Estimated by a model fitted to DFT

[estimated DFT (r2SCAN)] BeO (beryllium oxide) in P6_3mc, #186, diffusion of the As_Be-V_Be complex, wurtzite, +1 charge state: migration barrier = 2.63 eV
[estimated DFT (r2SCAN)] AlN (aluminum nitride), Be_i diffusion, neutral: migration barrier = 1.42 eV
[ML-hybrid DFT (HSE06)] ZnTe (zinc telluride), Sc_i diffusion, +1 charge state: migration barrier = 1.22 eV
[estimated DFT (r2SCAN)] Y2O3 (yttrium oxide) in Ia-3, #206, Cl_i diffusion, bixbyite, -1 charge state: migration barrier = 1.66 eV